Estimated by a model fitted to DFT

[ML-r2SCAN+rVV10] Pt3Te4(0001) [R-3m] deposited on InSe(0001) [P-6m2] (remark: this method failed a lab check: work of separation): work of separation = 0.35 J/m²
[ML-r2SCAN+rVV10] SrRuO3(100) [Pnma] deposited on LaRh(010) [Cmcm]: work of separation = 2.94 J/m²
[ML-r2SCAN+rVV10] Ti2O(01-11) [P-3m1] deposited on MoN(10-10) [P63mc]: work of separation = 4.14 J/m²
[ML-r2SCAN+rVV10] NaMgF3(010) [Pnma] deposited on NaH(100) [Fm-3m]: work of separation = 0.46 J/m²
[ML-r2SCAN+rVV10] HfSi2(001) [Cmcm] deposited on MnPt(001) [P4/mmm]: work of separation = 3.45 J/m²
[ML-r2SCAN+rVV10] TaRu(101) [P4/mmm] deposited on KH(110) [Fm-3m] (remark: this method failed a lab check: work of separation): work of separation = 1.26 J/m²
[ML-r2SCAN+rVV10] YSi2(101) [I41/amd] deposited on PtS(110) [P42/mmc] (remark: this method failed a lab check: work of separation): work of separation = 2.57 J/m²
[ML-r2SCAN+rVV10] Pd3Te2(110) [Cmcm] deposited on Ti4O5(101) [I4/m]: work of separation = 3.13 J/m²
[ML-r2SCAN+rVV10] I4/mcm Nb5Si3(110) on Pm-3m SrTl(111): work of separation = 2.13 J/m²
[ML-r2SCAN+rVV10] CaTiO3(001) [Pnma] deposited on Cu3TaSe4(110) [P-43m]: work of separation = 0.86 J/m²
[ML-r2SCAN+rVV10] YSi2(10-10) [P6/mmm] deposited on LaAsTe(001) [Pnma] (remark: this method failed a lab check: work of separation): work of separation = 0.97 J/m²
[ML-r2SCAN+rVV10] InGaAs2(001) [P-4m2] [zincblende (100)] deposited on ZnCr2O4(100) [Fd-3m]: work of separation = 1.61 J/m²
[ML-r2SCAN+rVV10] Pm-3m Ti3AlN(111) on Fm-3m CoSi2(111): work of separation = 3.86 J/m²
[ML-r2SCAN+rVV10] Pt3Sn(111) deposited on B-terminated Ta2B(001) (remark: this method has passed no lab check, and failed one on pairs that react): work of separation = 3.64 J/m²
[ML-r2SCAN+rVV10] NdOBr(001) [P4/nmm] deposited on Sb2S3(100) [Pnma]: work of separation = 0.18 J/m²
[ML-r2SCAN+rVV10] MoO3(100) [Pnma] deposited on NaMgAs(101) [P4/nmm]: work of separation = 0.96 J/m²
[ML-r2SCAN+rVV10] Rh(001) deposited on C-terminated Ti3AlC(001) (remark: this method has passed no lab check, and failed one on pairs that react): work of separation = 4.86 J/m²
[ML-r2SCAN+rVV10] Ta2Ni(110) [I4/mcm] deposited on Ni3Si(111) [Pm-3m]: work of separation = 5.39 J/m²
[ML-r2SCAN+rVV10] Fd-3m HfMo2(110) on Pm-3m KMgF3(110) (remark: this method failed a lab check: work of separation): work of separation = 1.18 J/m²
[ML-r2SCAN+rVV10] InBO3(10-14) [R-3c] deposited on CaMgC2O6(10-14) [R-3]: work of separation = 1.63 J/m²
[ML-r2SCAN+rVV10] Ni(111) [Fm-3m] deposited on InSe(0001) [R3m] (remark: this method failed a lab check: work of separation): work of separation = 1.08 J/m²
[ML-r2SCAN+rVV10] PtIn2(110) [Fm-3m] deposited on HfGe2(001) [Cmcm]: work of separation = 1.8 J/m²
[ML-r2SCAN+rVV10] Li(111) [Im-3m] deposited on ZrO2(001) [P42/nmc] (remark: this method failed a lab check: work of separation): work of separation = 1.38 J/m²
[ML-r2SCAN+rVV10] YSe(100) [Fm-3m] deposited on Au(110) [Fm-3m]: work of separation = 2 J/m²
[ML-r2SCAN+rVV10] PbO(100) [Pbcm] deposited on FeP2(001) [Pnnm]: work of separation = 0.82 J/m²
[ML-r2SCAN+rVV10] C2 Ni5Ge3(110) on I4/mmm TiH2(101): work of separation = 2.43 J/m²
[ML-r2SCAN+rVV10] BaNb2O6(001) [C2221] deposited on LaN(100) [Fm-3m]: work of separation = 1.84 J/m²
[ML-r2SCAN+rVV10] BaZrO3(110) [Pm-3m] deposited on Ba2BiSbO6(11-20) [R-3]: work of separation = 2.41 J/m²
[ML-r2SCAN+rVV10] I-43d Cu15Si4(110) on I4/mcm Ni2B(101): work of separation = 3.84 J/m²
[ML-r2SCAN+rVV10] Fm-3m NbC(100) on P-43m Cu3VS4(110) (remark: this method failed a lab check: work of separation): work of separation = 1.09 J/m²
[ML-r2SCAN+rVV10] Cr3C2(101) [Pnma] deposited on Ti(10-10) [P63/mmc]: work of separation = 5.66 J/m²
[ML-r2SCAN+rVV10] Ti(0001) deposited on rutile-structured TiO2(101) (remark: this method failed a lab check: a work of adhesion's change between two substrates): work of separation = 3.54 J/m²